Machine-learning estimates, not calculations

ML-HSE06 gives the Be_Si-Mn_i pair in 4H-SiC in P63mc (remark: shallow levels aren't counted) a transition level above valence band (0/-1) of 1.95 eV. ML-predicted HSE06 gives a nearest-neighbor pair of a nitrogen atom occupying a phosphorus site and boron in place of one gallium atom in zinc-blende GaP (remark: shallow levels aren't counted) an energy of the 0/-2 transition above the valence band top of 2.14 eV. ML-HSE06 gives the C_Ge-Co_i pair in zinc-blende SiGe (an ordered alloy) a pair binding energy (C_Ge(0) + Co_i(0) → C_Ge–Co_i(0)) of 0.25 eV. ML-HSE06 gives an interstitial O atom paired with substitutional Sn on the Y site at nearest-neighbour distance in cubic Y2O3 an energy released by the reaction Sn_Y(-1) + O_i(-2) → Sn_Y–O_i(-3) of -0.3 eV.